Machine-learning estimates (not calculations)

AgC2N3 (P21/m) by ML-r²SCAN+rVV10 shifted to the HSE06 gap -> birefringence at 589 nm 0.85
V10Mg5Sr4N8 (C2/m) by ML-DFT (r2SCAN) -> absorption of a small sphere in water (700 to 1350 nm) 6.26 μm²/μm³
Be2TeO (R3m) by ML-r²SCAN+rVV10 and r²SCAN -> highest polar longitudinal frequency 801 cm-1
Al2BaO4 (Pmmn) by ML-r²SCAN+U -> hole density of states mass 5.0 m_e
MoNi2O5 (C2/m), (10-1) surface by ML-DFT (r2SCAN) -> filled surface states above valence top 0.162 eV
VGe2PdPt (P2_1/m) by ML-DFT (r2SCAN) -> reflectance (650 nm) 54.4 %
Mg2Sr2GeSi (P-6m2) by ML-DFT (r2SCAN) -> cohesive energy 3.02 eV/atom
CaFe2BiO4 (C2/c) by ML-r²SCAN+U -> formation energy with spin-orbit coupling -1.73 eV/atom
Bi2CrMg3B3S12 (P-3m1) by ML-r²SCAN and HSE06 -> strongest infrared line's intensity 2686 km/mol
Au6FePd2 (P-6m2) by ML-DFT (r2SCAN) -> interband ε2 (3 eV) 10.2
Bi3TbSe6 (P2_1/m), (20-3) surface, from the bulk band edges by ML-hybrid DFT (HSE06) (remark: 4f levels left out) -> electron affinity 3.99 eV
Sr2AlSbO6 (P21/c) by ML-DFT (r2SCAN) -> vibrational free energy (200 K) 54.3 meV/atom
Ag3NaSe2 (Ibam) by ML-r²SCAN+rVV10 shifted to the HSE06 gap -> birefringence at 589 nm 0.28
Ga2YNi2 (P4/mbm) by ML-DFT (r2SCAN) -> transverse sound speed 2.56 km/s
Er2Se3O9 (P-1) by ML-r²SCAN shifted to the HSE06 gap -> efficiency of an ideal solar cell 0.5 μm thick by direct absorption 0.0 %
Zn2Ti6LaO14 (P1) by ML-r²SCAN+U -> estimated gap slope with log volume 2.76 eV